Machine-learning estimates, not calculations

Calculations on diffusion of interstitial beryllium in tetragonal zirconia (doubly positive) with surrogate r²SCAN yield a migration barrier of 1.22 eV. Calculations on diffusion of the Mo_B-V_B complex in zinc-blende boron arsenide (triply positive) with surrogate r²SCAN yield a migration barrier of 3.82 eV. With ML-estimated r²SCAN, we obtain for diffusion of interstitial phosphorus in β-gallium oxide (singly negative) a migration barrier of 0.87 eV. Calculations on diffusion of interstitial germanium in zinc-blende ZnTe (net charge 0) with ML-estimated r²SCAN yield a migration barrier of 0.58 eV. Calculations on Pt migration by the interstitial mechanism in ZnSe in F-43m (zinc-blende, charge 0) with estimated r²SCAN yield a migration barrier of 0.67 eV. Calculations on diffusion of interstitial sulfur in zircon-type ZrSiO4 (doubly negative) with ML-r²SCAN yield a migration barrier of 0.36 eV. With estimated HSE, we obtain for diffusion of interstitial molybdenum in garnet YAG (net charge +4) a migration barrier of 1.64 eV. Calculations on As migration by the interstitial mechanism in CaF2 in Fm-3m (fluorite-type, charge +3) with ML-r²SCAN yield a migration barrier of 1.92 eV. Calculations on diffusion of interstitial vanadium in α-quartz germanium dioxide (net charge 0) with estimated r²SCAN yield a migration barrier of 0.68 eV. Calculations on diffusion of the Te_P-V_P complex in zinc-blende gallium phosphide (doubly positive) with ML-predicted HSE yield a migration barrier of 3.01 eV. Calculations on diffusion of interstitial lanthanum in orthorhombic yttrium fluoride (triply positive) with ML-estimated r²SCAN yield a migration barrier of 2.1 eV. With ML-estimated r²SCAN, we obtain for diffusion of interstitial gold in zinc-blende indium phosphide (singly positive) a migration barrier of 0.67 eV.